ML estimates for possibly hypothetical materials (not first-principles results)

1. Mg3Cu2IrEr2Hf (P3m1): ML-r2SCAN meta-GGA reflectivity at 650 nm 58.0 %
2. Al2Ni3Ti (R-3): ML-r2SCAN meta-GGA reflectivity at 650 nm 46.7 %